A fitted model's guesses (not first-principles results)

ML-r²SCAN gives NbKO3 (R-3) (remark: without LO-TO splitting) a highest-frequency Γ mode without LO–TO splitting of 769 cm-1. ML-r²SCAN gives ScSiBO5 (P2_1/c) (remark: without LO-TO splitting) a highest-frequency Γ mode without LO–TO splitting of 1200 cm-1. ML-r2SCAN+rVV10 predicts that SnTl2Cl5F (I4mm) (remark: without LO-TO splitting) has a highest-frequency Γ mode without LO–TO splitting of 435 cm-1. ML-r²SCAN predicts that Na2[B(OH)4]Cl (P4/nmm) (remark: without LO-TO splitting) has a highest-frequency Γ mode without LO–TO splitting of 3706 cm-1. ML-r²SCAN gives Rh2NiSe4 (C2/m) (remark: without LO-TO splitting) a highest-frequency Γ mode without LO–TO splitting of 247 cm-1. ML-r²SCAN gives Ba2S3O8 (P-1) (remark: without LO-TO splitting) a highest-frequency Γ mode without LO–TO splitting of 1143 cm-1. ML-r²SCAN gives LuAg3AsPS8 (C2/c) (remark: without LO-TO splitting) a highest-frequency Γ mode without LO–TO splitting of 530 cm-1. ML-r2SCANh gives HoRb2KSi2O7 (P6_3/mcm) (remark: without LO-TO splitting) a highest-frequency Γ mode without LO–TO splitting of 1076 cm-1. ML-r²SCAN gives GaHf2 (I4/mcm) (remark: without LO-TO splitting) a highest-frequency Γ mode without LO–TO splitting of 231 cm-1. ML-r2SCAN+rVV10 predicts that Ta2NdO6F (Imma) (remark: without LO-TO splitting) has a highest-frequency Γ mode without LO–TO splitting of 927 cm-1. ML-r2SCAN+U+rVV10 predicts that Mn16Hg3O29F15 (P213) (remark: without LO-TO splitting) has a highest-frequency Γ mode without LO–TO splitting of 819 cm-1. ML-r²SCAN predicts that Cs2Ac2PaS6 (Cm) (remark: without LO-TO splitting) has a highest-frequency Γ mode without LO–TO splitting of 287 cm-1.